Estimates from a network trained on simulations for real and hypothetical materials (not calculations)

| Crystal | Space group | System | Theory | Remark | Result |
|---|---|---|---|---|---|
| V (110) deposited on CaMoO4 (001) | - | - | ML-r²SCAN+rVV10 with HSE06 band edges | - | electron barrier 0.57 eV |
| Hf2GeB2 (10-10) | P6_3/mmc | - | ML-r²SCAN | - | work function 3.87 eV |
| Hf0.63Al0.23La0.14O1.631N0.123 glass | - | - | ML-r²SCAN+rVV10 | a learned potential made the glass | formation energy -3.49 eV/atom |
| Cs2NaCrCl6 | Fm-3m | - | ML-r²SCAN+U | - | estimated band gap 2.79 eV |
| Ba4Al6O13 | C2 | missing O atom | ML-DD-RSH-CAM | further charges may be stable | transition level above valence band (+1/0) 4.88 eV |
| Al3Ga3Ni2Te4As4 (11-1) | P1 | from the bulk band edges | ML-r²SCAN+rVV10 | - | ionization energy 4.90 eV |
| SrScSbS | P4/nmm | - | ML-r²SCAN | - | plasma frequency 1.79 eV |
| YB12 (110) on CsHgF3 (110) | - | - | ML-r²SCAN+rVV10 | this method failed a lab check | work of separation 2.75 J/m² |
| CaTiF6 | C2/m | - | ML-HSE | - | estimated band gap 7.00 eV |
| HgAl2S4 | Fd-3m | - | ML-evGW0 | - | estimated band gap 2.84 eV |
| K2BaThS4 | P2/m | - | ML-HSE | - | estimated band gap 3.26 eV |
| K2Cu2TeO6 (100) | C2/m | - | ML-r²SCAN | - | surface energy 0.49 J/m2 |
| GdCoZr2O7 | Cmme | - | ML-r²SCAN+U and HSE06 | - | static dielectric constant 26.6 |
| Cu8Ga7OsO16 | P1 | - | ML-r²SCAN | - | formation energy -1.22 eV/atom |
| MoSe2 (0001) on LaSF (001) | - | - | ML-r²SCAN+rVV10 | this method failed a lab check | work of separation 0.33 J/m² |
| ordered ScSe0.75S0.25 | Cmmm | - | ML-r²SCAN | - | plasma frequency 3.48 eV |